ML-r2SCAN+rVV10 predicts that amorphous Co94Al6 oxide (remark: a learned potential made the glass) has a density of 5.51 g cm⁻³.

ML-r2SCAN+rVV10 with HSE06 band edges gives the P4/nmm TmOI(001)/F-43m GaAs(100) interface (remark: 4f levels left out) a valence band offset of TmOI with respect to GaAs of -2.22 eV.

ML-r2SCAN+rVV10 gives 1L-HfS$_{2}$/Bi(01-12) a W$_{ad}$ (unrelaxed) of 0.34 J m⁻².

ML-r2SCAN+rVV10 gives the neutral V$_{\mathrm{Bi}}$ defect in orthorhombic Bi$_{3}$SbS$_{6}$ (space group Pmc2$_{1}$, No. 26) (μ_Bi at the Bi-rich limit) a defect formation energy of 2.77 eV.

ML-r2SCAN gives the (111) surface plane of monoclinic ThAl$_{2}$P$_{2}$RuO$_{12}$ (space group Cm, No. 8) a VBM depth below vacuum of 5.94 eV.

ML-r2SCAN predicts that CrCoAl5 (space group P4/mmm) has a plasma frequency of 4.95 eV.

ML-r2SCAN+U gives rhombohedral Fe$_{3}$NiO$_{6}$ (space group R3, No. 146) a ΔE$_{f}$ of -1.50 eV/atom.

ML-HSE06 gives the O$_{\mathrm{P}}$ defect in monoclinic cobalt diphosphide (space group P2$_{1}$/c, No. 14) (remark: further charges may be stable) a (+1/0) CTL above the VBM of 0.38 eV.